These calculated values have been blurred a little, so none is exact

zinc-blende InP, nearest-neighbour pair of substitutional O on the P site and a vacant In site by approximate HSE06 (remark: O_P–v_In can rearrange into a lower defect; v_In can rearrange into a lower defect) → energy gain upon O_P(+1) + v_In(-3) → O_P–v_In(-2) 2.14 eV
monoclinic ZrO2, vacancy of O next to a vacancy of O by approximate HSE06 → complex binding energy for total charge -1 0.21 eV
diamond, tin replacing a carbon atom beside sulfur replacing a carbon atom by approximate HSE06 (remark: S_C–Sn_C(-1) has rearranged away from the named sites; the host may rearrange around S_C–Sn_C(-1); S_C–Sn_C(-1) may not be converged) → pair binding energy (S_C(-1) + Sn_C(0) → S_C–Sn_C(-1)) 1.56 eV
β-Si3N4, B on Si's site next to Hf on Si's site by approximate HSE06 (remark: some electrons of B_Si–Hf_Si(-3) may be the host's own; some electrons of Hf_Si(-2) may be the host's own) → Fermi-level-dependent binding energy at the conduction band's bottom -0.66 eV
4H-SiC, Ge_Si-P_C pair by approximate HSE06 → neutral binding energy -0.03 eV
diamond cubic Si, Ga_Si substitution paired with a Li_i interstitial by approximate HSE06 → binding energy of the neutral pair 1.72 eV
cubic Sc2O3 [Ia-3], F on O's site next to interstitial H by approximate HSE06 → pair binding energy at total charge -2 0.04 eV
alpha-quartz SiO2 [P3221], Cu atom at an interstitial site beside Ge replacing a Si atom by approximate HSE06 → binding energy (positive if they attract) (Ge_Si(0) + Cu_i(+2) → Ge_Si–Cu_i(+2)) 0.17 eV
α-Al2O3, C atom occupying an O site next to a vacant O site by approximate HSE06 (remark: C_O–v_O(+5) can rearrange into a lower defect; C_O–v_O(+5) may not be converged) → defect-pair binding energy for C_O(+3) + v_O(+2) → C_O–v_O(+5) -1.23 eV
zinc-blende AlAs [F-43m], 1NN complex of an empty Al lattice site with an extra H atom between lattice sites by approximate HSE06 (remark: v_Al–H_i can rearrange into a lower defect; v_Al can rearrange into a lower defect) → binding energy (positive if they attract) (v_Al(-1) + H_i(+1) → v_Al–H_i(0)) 1.58 eV
rock-salt MgO, complex of Na at a Mg site and an extra, interstitial H atom by approximate HSE06 → energy lowering upon pairing, Na_Mg(-1) + H_i(-1) → Na_Mg–H_i(-2) 0.01 eV
zincite (ZnO), complex of F replacing an O atom and a H interstitial by approximate HSE06 → binding energy (attraction positive) for F_O(+1) + H_i(+1) + 2 e⁻ → F_O–H_i(0) -0.53 eV